Within ML-r2SCAN, a (2 1 1) slab of Fe<sub>4</sub>Ga [I4/m] is found to have a work function of 4.18 eV. N on Se's site in BaCuScTe2Se [Cmcm] was studied in ML-HSE06 (remark: further charges may be stable), where its ε(0/−) − E<sub>v</sub> equals 0.00 eV. Within ML-r2SCAN, VCo2Ir [P4/mmm] is found to have a Drude plasma energy ħΩ_p of 4.43 eV. CdZnPb<sub>2</sub>Te<sub>2</sub>O<sub>12</sub> [P-3] was studied in ML-r2SCAN+rVV10, where its modulus of rigidity equals 47.1 GPa.